According to ML-r²SCAN+rVV10, double-layer Fe2InSe3 (remark: this method failed a lab check) has a work of adhesion (W_ad) of 0.315 J m⁻².